Estimated by a model fitted to DFT

surrogate r2SCAN+rVV10 predicts that CoPt(100)/VN(100) has a W_sep of 3.1 J m⁻².
surrogate r2SCAN+rVV10 gives TiTc(100)/V8N(110) a W_sep of 6.8 J m⁻².
surrogate r2SCAN+rVV10 gives TiW(100) [bcc (100)]/WN(10-10) a W_sep of 3.9 J m⁻².
surrogate r2SCAN+rVV10 predicts that ScB2(0001)/TiSi2(001) (Fddd) has a W_sep of 4.5 J m⁻².
surrogate r2SCAN+rVV10 predicts that TiN(001) on a ZrSiO4(101) (zircon type) substrate (remark: this method failed a lab check: a work of adhesion's change between two substrates) has a W_sep of 1.3 J m⁻².
surrogate r2SCAN+rVV10 gives SnTe(100)/InGaSb2(001) [zincblende (100)] a W_sep of 0.7 J m⁻².
surrogate r2SCAN+rVV10 gives I4/mmm Y2BiO2(001) on Pnma MoO3(100) (remark: this method failed a lab check: work of separation) a W_sep of 3.4 J m⁻².
surrogate r2SCAN+rVV10 predicts that K(100)/NaMgAs(101) (remark: this method failed a lab check: work of separation) has a W_sep of 0.4 J m⁻².
surrogate r2SCAN+rVV10 predicts that V3Ge(100)/Ca3SnO(100) (remark: this method failed a lab check: work of separation) has a W_sep of 1.6 J m⁻².
surrogate r2SCAN+rVV10 predicts that La10Si8O3(10-10)/Ta2N(0001) has a W_sep of 3.1 J m⁻².
surrogate r2SCAN+rVV10 gives WP2(021)/MgSiN2(100) (remark: this method failed a lab check: work of separation) a W_sep of 1.5 J m⁻².
surrogate r2SCAN+rVV10 predicts that AlB2(0001)/InSe(0001) (P63/mmc) (remark: this method failed a lab check: work of separation) has a W_sep of 0.3 J m⁻².
surrogate r2SCAN+rVV10 predicts that TiAl(001)/CuGaO2(01-12) (remark: this method failed a lab check: work of separation) has a W_sep of 3.1 J m⁻².
surrogate r2SCAN+rVV10 gives Y(0001) on a Si-terminated RuSi(111) (caesium chloride type) substrate (remark: this method has passed no lab check, and failed one on pairs that react) a W_sep of 3.6 J m⁻².
surrogate r2SCAN+rVV10 gives Pm-3m VIr3(110) on I4/m Nb5Te4(100) a W_sep of 1.9 J m⁻².
surrogate r2SCAN+rVV10 predicts that Fm-3m YSe(100) on I-42d AgGaS2(101) (remark: this method failed a lab check: work of separation) has a W_sep of 1.4 J m⁻².